crystal  space group  system  method  remark  result
BaSn0.25Ti0.75O3/AgTa0.5Sb0.5O3 on PbZr0.25Sn0.75O3(001)  -  -  an ML model of a dielectric-dependent hybrid+SOC  this method failed a lab check  conduction band discontinuity ΔEc (positive if higher in AgTa0.5Sb0.5O3) 0.43 eV
amorphous SiAlSrOxNy (Si:Al:Sr = 84:9:7, O:N = 28:72)  -  -  ML-r²SCAN+rVV10  a learned potential made the glass  energy of formation -1.60 eV/atom
crystalline Be/ZrO2 interface  -  -  ML-r2SCAN  a learned potential made the glass  W_sep (unrelaxed) 2.25 J/m2
RbFe2As4  I4/mmm  -  ML-r2SCAN  -  bulk modulus 44.7 GPa
Fd-3m LiZn(100)/Cc Ga2Se3(010) interface  -  -  ML-r²SCAN+rVV10  this method failed a lab check  ideal work of separation 1.24 J/m2
AlGaSb (Al content 18.75%)/InAlSb (In content 25%) on a (001) In0.1875Ga0.8125Sb substrate  -  -  ML-HSE06+SOC  this method failed a lab check  valence band discontinuity ΔEv (positive if higher in Al0.1875Ga0.8125Sb) 0.25 eV
Nb5V6Mo4  Fd-3m  -  ML-r2SCAN  -  plasma energy ħω_p 3.46 eV
Ti3Re2Au  P4/mmm  (001)-oriented surface  an ML model of the study of adsorption in HSE06 (starting from r²SCAN's structures)  -  HSE06 adsorption energy of H2O -0.77 eV
Ba2IrAgGa4  Amm2  -  ML-r2SCAN  -  modulus of elasticity in shear 22.8 GPa
P42/mnm TaO2(101)/P4/nmm WO3(001) interface  -  -  ML-r²SCAN+rVV10 with HSE06 band edges  this method failed a lab check  ΦBn -0.94 eV
Ag8BiCd16Sc7S32  I-42m  -  ML-r²SCANh  -  E_form -1.02 eV/atom
P-3m1 MgBr2(0001) grown on Pm-3m SrZrO3(100)  -  -  ML-r²SCAN+rVV10 with HSE06 band edges  -  valence band discontinuity ΔEv (positive if higher in MgBr2) -2.19 eV